Values estimated by a neural network for known or invented materials.

At the ML-r²SCAN+rVV10 with HSE06 band edges level, the fluorite-structured CaF2 (110)–Fe (110) interface shows an electron barrier of 3.70 eV.